Machine-learning estimates, not calculations

Within surrogate r²SCAN+rVV10, P4/nmm BiOCl(001) on R-3c LaAlO3(01-12) is found to have a work of separation of 0.45 J/m². Within surrogate r²SCAN+rVV10, BaWO4(112) [I4_1/a] on a SrTiN2(001) [P4/nmm] substrate is found to have a work of separation of 0.76 J/m². NbN(10-10) [P-6m2] on a MoP(10-11) [P-6m2] substrate was studied in surrogate r²SCAN+rVV10, where its work of separation equals 2.78 J/m². Within surrogate r²SCAN+rVV10, Ti5Si3(10-10) [P6_3/mcm] on a SiO2(110) [I-42d] substrate (remark: this method failed a lab check: work of separation) is found to have a work of separation of 2.73 J/m². Within surrogate r²SCAN+rVV10, C2/m Hf2Te(001) on R-3m RbSmO2(10-14) (remark: this method failed a lab check: work of separation) is found to have a work of separation of 1.13 J/m². Within surrogate r²SCAN+rVV10, Fd-3m Ge(100) on Cc Cu2SiSe3(010) is found to have a work of separation of 0.86 J/m². Within surrogate r²SCAN+rVV10, BaMoO3(100) [Pm-3m] on a ScSi(010) [Cmcm] substrate is found to have a work of separation of 2.54 J/m². Within surrogate r²SCAN+rVV10, Pm-3m ScRh3(111) on Fm-3m Cu(111) is found to have a work of separation of 3.57 J/m². Fm-3m Co2MnGe(100) on R-3m NaTmS2(10-14) was studied in surrogate r²SCAN+rVV10 (remark: this method failed a lab check: work of separation), where its work of separation equals 1.86 J/m². SrPd5(10-10) [P6/mmm] on a Mg3Sb2(10-11) [P-3m1] substrate was studied in surrogate r²SCAN+rVV10 (remark: this method failed a lab check: work of separation), where its work of separation equals 2.59 J/m². Fd-3m Fe3O4(110) on P63/mmc MnBi(10-10) was studied in surrogate r²SCAN+rVV10, where its work of separation equals 1.26 J/m². Within surrogate r²SCAN+rVV10, IrF3(0001) [R-3c] on a NiBr2(0001) [R-3m] substrate is found to have a work of separation of 0.27 J/m². Fm-3m YSe(100) on Fm-3m Al(111) was studied in surrogate r²SCAN+rVV10, where its work of separation equals 1.22 J/m². Within surrogate r²SCAN+rVV10, Cu3Sn(001) [Pmmn] on a Fe(100) [Im-3m] substrate is found to have a work of separation of 2.9 J/m². Im-3m Na(111) on P4/nmm AcOCl(001) was studied in surrogate r²SCAN+rVV10 (remark: this method failed a lab check: work of separation), where its work of separation equals 0.11 J/m². CaAg(010) [Cmcm] on a GaF3(01-12) [R-3c] substrate was studied in surrogate r²SCAN+rVV10 (remark: this method failed a lab check: work of separation), where its work of separation equals 1.73 J/m². Within surrogate r²SCAN+rVV10, P42/mnm CoF2(100) on P42/mnm ZnF2(110) is found to have a work of separation of 0.85 J/m². Within surrogate r²SCAN+rVV10, Fm-3m TaC(100) on P63mc GaN(10-10) (remark: this method failed a lab check: work of separation) is found to have a work of separation of 1.8 J/m². Within surrogate r²SCAN+rVV10, Fm-3m Ir(100) on Pm-3m YAg(100) is found to have a work of separation of 5.11 J/m². Within surrogate r²SCAN+rVV10, NbAs(001) [I4_1md] on a Hf5Te4(110) [I4/m] substrate is found to have a work of separation of 2.51 J/m². Ba3As2O8(01-12) [R-3m] on a Si3N4(10-10) [P6_3/m] substrate was studied in surrogate r²SCAN+rVV10, where its work of separation equals 1.98 J/m². Na(100) [Im-3m] on a V3B4(112) [Immm] substrate was studied in surrogate r²SCAN+rVV10, where its work of separation equals 1.19 J/m². Within surrogate r²SCAN+rVV10, Ga(001) [Cmce] on a Mg(0001) [P6_3/mmc] substrate is found to have a work of separation of 1.36 J/m². Within surrogate r²SCAN+rVV10, Pm-3m NdZn(100) on F-43m BeTe(110) (remark: this method failed a lab check: work of separation) is found to have a work of separation of 1.35 J/m².